Provenance: each value below was estimated by a machine-learned model emulating the named method, and none was calculated or measured. Some random noise has been added.

Evaluating the pair binding energy for neutral defects (positive if bound) for S at the Ge position neighboring a Si monovacancy (S_{Ge}–V_{Si}) in zinc-blende Si0.5Ge0.5 (ordered alloy structure) with ML-estimated HSE06 gives 3.2 eV.
Applied to the La_Si–Fe_Si center in zinc-blende Si0.5Ge0.5 (F-43m, no. 216, alloy with ordered site occupancy), ML-estimated HSE06 gives the binding energy (positive if they attract) (between neutral defects) as 1.62 eV.
The ML-estimated HSE06 value of the E$_{bind}$ (neutral pair from neutral constituents, > 0 is attractive) for Ti on Ge's site next to interstitial Li in diamond-cubic Ge (Fd-3m) is about 0.39 eV.
ML-estimated HSE06 | the defect in α-Ge made by adding the Pd_i defect to a single N2V defect | interstitial trapping energy (energy before capture minus energy after, neutral charge states throughout) | 2.66 eV
Here the incremental interstitial binding energy for the Ru interstitial held at a vacancy whose nearest neighbours include one Sn in germanium (Ge) (remark: all defects neutral) is given by ML-estimated HSE06 as about 3.8 eV.
For a cluster of one Be substituted next to a vacancy in diamond cubic Si (Fd-3m) after capturing an interstitial Sc atom (remark: all defects neutral), the incremental interstitial binding energy at the ML-estimated HSE06 level of theory is 4.48 eV.
ML-estimated HSE06 | scandium in an interstitial position paired with substitutional cadmium in silicon-I | binding energy (positive if they attract) (between neutral defects) | about 2.3 eV
